Rough figures, taken from calculations and perturbed at random.

System: Pb in place of Ge or Si at the interface of Si0.5Ge0.5 on Si(001) (1.69×10¹⁴ per cm²) (remark: the alloy is an ordered stand-in); functional: approximate HSE06; segregation energy from bulk Si0.5Ge0.5: 0.02 eV.
Approximate HSE06 | the Li_i–Hf_Si complex in α-quartz SiO2 (P3_221) | Eb for neutral pair from neutral constituents (positive means attraction) | 1.18 eV
Estimated activation barrier for 3D migration (upper bound) for Sn migration by the interstitial mechanism in AlN (P63mc, wurtzite, charge 0) (remark: r2SCAN's barrier changed by +0.33 eV from the smaller supercell to the larger, so it may not be converged in the cell's size) (approximate r2SCAN): 1.3 eV.
For the work of separation without relaxation for the 1L-WSe2/Ni (100) interface, the approximate r2SCAN+rVV10 value is 1.2 J m⁻².
The value we adopt for the approximate r2SCAN (VASP, relaxed) ΔSBH for electrons of S substituting for Si in the amorphous Ti0.50(Si,Ge)0.50 film of a contact to Si0.5Ge0.5 (sample 4, site 1, 4 Ti and 3 Si neighbors) is 0.23 eV.
For the Eb for EF at midgap (positive means attraction) for the Sn_In–Hf_In complex in Ga1 In1 O4 Zn1 (P2/m, ordered alloy), the approximate HSE06 value is about -0.21 eV.
The approximate HSE06 functional places the metastable ε(0/-) − Ev for the N_O–Li_Ga complex in monoclinic Ga2O3 at about 2.4 eV.
Entry for Cl on O's site next to a vacancy of Cu in Cu2O (Pn-3m) (remark: the host may rearrange around v_Cu(0)): approximate HSE06 Eb for neutral pair from neutral constituents (positive means attraction) = about 3.29 eV.
For O dissolved in Ta at 400 K, the approximate r2SCAN solute segregation energy at the strongest trapping site is -1.30 eV.
The segregation energy from bulk InP obtained with approximate HSE06 for Sb replacing As or P at the interface of In0.5Ga0.5As grown on InP(001) (areal density 1.43 × 10¹⁴ cm⁻²) is 0.03 eV.
Within approximate PBE0, the ε(2+/0) − Ev for O on N's site next to interstitial H in BN (F-43m) comes to about 3.03 eV.
